Properties predicted by machine learning for real and hypothetical materials (not simulated directly):

ML-r²SCAN+SOC predicts that monoclinic ZnAu2Cl8 in C2/m has a valence spin splitting of 0.00 meV.
ML-r²SCAN+SOC gives triclinic LuMoO4F in P-1 a valence spin splitting of 0.00 meV.
ML-r²SCAN+SOC gives tetragonal RbLiCaS2 in I-4m2 a valence spin splitting of 0.07 meV.
ML-r²SCAN+SOC gives tetragonal CaCe2PN5 in I4/mcm a valence spin splitting of 0.00 meV.
ML-r²SCAN+SOC gives NaNbO3 in Fd-3m a valence spin splitting of 0.00 meV.
ML-r²SCAN+SOC gives CuAl6Sb7S8Cl24 in P-1 a valence spin splitting of 0.00 meV.
ML-r²SCAN+SOC predicts that rhombohedral Ce8TaNb7P24 in R3 has a valence spin splitting of 5.52 meV.
ML-r²SCAN+SOC gives triclinic C11H8Cl4N3OMo in P-1 a valence spin splitting of 0.00 meV.
ML-r²SCAN+SOC predicts that RbTl2InCl4 in P3m1 has a valence spin splitting of 0.78 meV.
ML-r²SCAN+SOC predicts that RbCrTeO6(NbO3) in P21/c has a valence spin splitting of 0.00 meV.
ML-r²SCAN+SOC gives monoclinic Lu15ScO16Se8 in Cm a valence spin splitting of 0.04 meV.
ML-r²SCAN+SOC predicts that cubic NaRa4Ta3O12 in Im-3m has a valence spin splitting of 0.00 meV.
ML-r²SCAN+SOC predicts that triclinic ScPSe4 in P-1 has a valence spin splitting of 0.00 meV.
ML-r²SCAN+SOC gives Nd6CuW2O13Cl5 in P-1 a valence spin splitting of 0.00 meV.
ML-r²SCAN+SOC gives trigonal Sr2Bi2Se5 in P-3m1 a valence spin splitting of 0.00 meV.
ML-r²SCAN+SOC predicts that monoclinic Rb2ScBiS4 in P2/m has a valence spin splitting of 0.00 meV.
ML-r²SCAN+SOC predicts that monoclinic Sc2Cl3 (scandium sesquichloride) in C2/m has a valence spin splitting of 0.00 meV.
ML-r²SCAN+SOC predicts that triclinic C5H7AgO2 in P-1 has a valence spin splitting of 0.00 meV.
ML-r²SCAN+SOC predicts that orthorhombic RaTm2O4 in Cmcm has a valence spin splitting of 0.00 meV.
ML-r²SCAN+SOC gives monoclinic Sr8Sb3S3Cl3O16 in P2_1/c a valence spin splitting of 0.00 meV.
ML-r²SCAN+SOC predicts that orthorhombic Ra(HF2)2 in Fddd has a valence spin splitting of 0.00 meV.
ML-r²SCAN+SOC gives monoclinic RbCa7W7ReO32 in P2 a valence spin splitting of 0.10 meV.
ML-r²SCAN+SOC gives trigonal GaGeAsSe in P3m1 a valence spin splitting of 7.76 meV.
ML-r²SCAN+SOC predicts that monoclinic C2HAg2IN2S2 in P2_1/c has a valence spin splitting of 0.00 meV.
ML-r²SCAN+SOC gives monoclinic C4H5N3 in C2/c a valence spin splitting of 0.00 meV.
ML-r²SCAN+SOC predicts that orthorhombic GdLu3Au2O9 in Pbcn has a valence spin splitting of 0.00 meV.
ML-r²SCAN+SOC predicts that tetragonal Na2HgO2 in I4/mmm has a valence spin splitting of 0.00 meV.
ML-r²SCAN+SOC gives orthorhombic K3Mg(CO3)(PO4) in Pmmn a valence spin splitting of 0.00 meV.
ML-r²SCAN+SOC gives Mg2O(CN2) in Pnma a valence spin splitting of 0.00 meV.
ML-r²SCAN+SOC predicts that BBi2O4Cl in P4/mmm has a valence spin splitting of 0.00 meV.
ML-r²SCAN+SOC predicts that rhombohedral BaSr2Ca2F10 in R-3m has a valence spin splitting of 0.00 meV.
ML-r²SCAN+SOC gives orthorhombic Ba3SiI2 in Fddd a valence spin splitting of 0.00 meV.